Compound, Symmetry, System, Functional, Formation energy of a close antisite pair [eV]
NaSr2AlP3, C2/m, "P and Al on each other's sites, charge: 0", ML-r2SCAN+rVV10, 3.01
LaTe, P-3m1, "La and Te on each other's sites, charge: 0", ML-r2SCAN+rVV10, 6.83
FeGaSbAsO₈, P2₁/c, "Ga–Sb antisite pair, charge: 0", ML-r²SCAN, 0.65
Tl10Hg3Cl16, I4/m, "Hg and Tl on each other's sites, charge: 0", ML-r2SCAN+rVV10, 1.34
Pu₂B₃C₂, Cmmm, "Pu–B antisite pair, charge: 0", ML-r²SCAN, 5.95
TiAlYSrO₆, Pc, "Sr–Al antisite pair, charge: 0", ML-r²SCAN, 4.76
Bi₅Te₇, C2/m, "Te–Bi antisite pair, charge: 0", ML-r2SCAN+rVV10, 0.60
PdMgP, Pnma, "Pd–Mg antisite pair, charge: 0", ML-r²SCAN, 1.31
AlBeZr₂GeC, P3m1, "Al–Zr antisite pair, charge: 0", ML-r²SCAN, 2.46
ZnY2SnP4, I-42m, "Y and Sn on each other's sites, charge: 0", ML-r²SCAN, 2.17
Mo₂O₃, P2₁/m, "Mo–O antisite pair, charge: 0", ML-r²SCAN, 9.19
GaTa₂, P4₂/mnm, "Ga–Ta antisite pair, charge: 0", ML-r²SCAN, 2.35